YNi2N2 [I4/mmm]; ML-r²SCAN; phonon-limited resistivity at 300 K 29.7 μΩ cm
Hf8CN7 [Fm-3m]; ML-r²SCAN; phonon-limited resistivity at 300 K 18.3 μΩ cm
LaAuZn2 [Fm-3m]; ML-r²SCAN; phonon-limited resistivity at 300 K 53 μΩ cm
LaV3Se3 [P6_3/m]; ML-PBEsol + SOC; phonon-limited resistivity at 300 K 139 μΩ cm
TmBe13 [Fm-3c]; ML-GGA-PBEsol; phonon-limited resistivity at 300 K 12.0 μΩ cm
W4B [C2/m]; ML-r²SCAN; phonon-limited resistivity at 300 K 23.1 μΩ cm
MgAg3Zn3 [P6_3/m]; ML-GGA-PBEsol; phonon-limited resistivity at 300 K 6.8 μΩ cm
CuPdMo2 [P-3m1]; ML-GGA-PBEsol; phonon-limited resistivity at 300 K 12.2 μΩ cm
SbGe2 [P6_3/mmc]; ML-r²SCAN; phonon-limited resistivity at 300 K 32.8 μΩ cm
Al7Co5Cu2Sn5 [R-3m]; ML-GGA-PBEsol; phonon-limited resistivity at 300 K 23.5 μΩ cm
Rb3Ag4F12 [Im-3m]; ML-GGA-PBEsol; phonon-limited resistivity at 300 K 27.9 μΩ cm
U2PdC2 [I4/mmm]; ML-PBEsol + SOC; phonon-limited resistivity at 300 K 56 μΩ cm